Estimated by a model fitted to DFT

We ran ML-r2SCAN+rVV10 on an orthorhombic PtGe2 (110)/rock-salt MgO (100) junction (remark: this method failed a lab check: work of separation) and found that its work of separation W_sep is 0.46 J m⁻².
When a hexagonal NbSe2 (0001)/SnSe (010) (Cmcm) junction is calculated with ML-r2SCAN+rVV10 (remark: this method failed a lab check: work of separation), the work of separation W_sep is 0.5 J m⁻².
We ran ML-r2SCAN+rVV10 on the V-ended A15-structured V3Si (001)/Cu (111) interface (remark: this method has passed no lab check, and failed one on pairs that react) and found that its work of separation W_sep is 3.2 J m⁻².
When P4132 Nb3Al2C(110) on Pbcn Rh2S3(001) is calculated with ML-r2SCAN+rVV10 (remark: this method failed a lab check: work of separation), the work of separation W_sep is 3.38 J m⁻².
When an orthorhombic IrGe (011)/monoclinic TaSb2 (001) junction is calculated with ML-r2SCAN+rVV10, the work of separation W_sep is 2.94 J m⁻².
When an orthorhombic InGaN2 (010) [wurtzite (10-10)]/hexagonal WSe2 (0001) junction is calculated with ML-r2SCAN+rVV10, the work of separation W_sep is 0.64 J m⁻².
When a tetragonal Hf2Si (101)/orthorhombic FeAl6 (100) junction is calculated with ML-r2SCAN+rVV10, the work of separation W_sep is 3.29 J m⁻².
When a rhombohedral GaF3 (01-12)/tetragonal Zr3GeO8 (001) junction is calculated with ML-r2SCAN+rVV10, the work of separation W_sep is 1.46 J m⁻².
When a cubic ZrIr3 (100)/cubic BaMoO3 (100) junction is calculated with ML-r2SCAN+rVV10, the work of separation W_sep is 3.58 J m⁻².
When an α-Po (100)/hexagonal Zr5Al3C (10-10) junction is calculated with ML-r2SCAN+rVV10, the work of separation W_sep is 1.91 J m⁻².
We ran ML-r2SCAN+rVV10 on a rhombohedral AlF3 (01-12)/monoclinic HfS3 (001) junction and found that its work of separation W_sep is 0.18 J m⁻².
When a tetragonal Hf2Si (101)/tetragonal SrGa4 (103) junction is calculated with ML-r2SCAN+rVV10, the work of separation W_sep is 2.52 J m⁻².
When a cubic Si (111)/rhombohedral RbTmO2 (10-14) junction is calculated with ML-r2SCAN+rVV10, the work of separation W_sep is 1.35 J m⁻².
We ran ML-r2SCAN+rVV10 on a fcc Ac (110)/cubic GaP (110) junction (remark: this method failed a lab check: work of separation) and found that its work of separation W_sep is 1.98 J m⁻².
We ran ML-r2SCAN+rVV10 on a tetragonal InBi (001)/hexagonal Ti (0001) junction and found that its work of separation W_sep is 2.06 J m⁻².
We ran ML-r2SCAN+rVV10 on a Ruddlesden-Popper Ca3Ti2O7 (100)/hexagonal CuScO2 (11-20) junction and found that its work of separation W_sep is 1.59 J m⁻².